ML-r2SCAN gives Zr2NiPt (P21/m) a free-carrier plasma frequency of 3.42 eV.
ML-r2SCAN gives OsGdB2 (Pnma, no. 62) a resistivity ρ at 300 K of 121 uOhm cm.
ML-r2SCAN+U gives Cs2KYbF6 (Fm-3m) an estimated band-gap energy of 2.45 eV.
ML-r2SCAN+rVV10 predicts that Pt3Ge2(001) (Pnma) with a CsF(100) (Fm-3m) overlayer (remark: this method failed a lab check) has a work of separation of 0.55 J m⁻².
ML-r2SCAN gives Re2P on AlGaN2(0001) an interfacial energy of 2.07 J m⁻².
ML-r2SCAN predicts that Au in Ta at 600 K has a Gibbs energy of GB segregation of -0.55 eV.
ML-r2SCAN gives the (10-11) surface of Y2Al2Te3Se (R3m) a specific surface energy of 0.50 J m⁻².
ML-r2SCAN+rVV10 predicts that ZnCa5Se6 (C2/m, no. 12) (at 300 K) has a κL (isotopically pure) of 1.71 W/mK.
ML-r2SCAN predicts that NiGa2Zn2Al2 (P-1, no. 2) has a formation enthalpy of -0.12 eV atom⁻¹.
ML-PBEsol predicts that the (10-1) face of Cu7Bi8S15 (Pm, no. 6) has a specific surface energy of 0.33 J m⁻².
ML-RPBE predicts that the (001) face of ordered MoSn0.5Si0.5 (Pmmn, no. 59) has an E_ads(H) from RPBE of -0.11 eV.
ML-r2SCAN, quasi-harmonic to first order predicts that CaFe2O4-type Y2SrO4 has a r²SCAN orientation-averaged coefficient of linear thermal expansion at 300 K of 10.4 ppm/K.
ML-r2SCAN+rVV10 gives a-Se60Si24In16 (remark: a learned potential made the glass) a formation energy per atom (E_form) of -0.41 eV atom⁻¹.
ML-r2SCAN+rVV10 predicts that amorphous Al94Ge4La2 oxide (remark: a learned potential made the glass) has a formation energy per atom (E_form) of -3.17 eV atom⁻¹.
ML-r2SCAN predicts that KGeNpO6 (Cm, no. 8) has a formation enthalpy of -2.31 eV atom⁻¹.
ML-r2SCAN+rVV10 gives Ba6Sb3Te2 (I4/mmm, no. 139) a free-carrier plasma frequency of 1.46 eV.